Hf2SnGePt2 in P-62m was studied in ML-r²SCAN, where its dielectric loss factor ε″ at 633 nm wavelength equals 17.5.
SrInPd13 in Im-3 was studied in ML-r²SCAN, where its dielectric loss factor ε″ at 633 nm wavelength equals 18.6.
La15AlZn3Ni5 in Pmm2 was studied in ML-r²SCAN, where its dielectric loss factor ε″ at 633 nm wavelength equals 19.6.
Within ML-r²SCAN, HfFe2P2 in R-3 is found to have a dielectric loss factor ε″ at 633 nm wavelength of 17.0.